Estimated by a model fitted to DFT

Task: estimate the ML-estimated HSE06 result for the Mg_Hf-O_i complex in polar orthorhombic HfO2.
Answer: binding energy with pair and constituents neutral 1.59 eV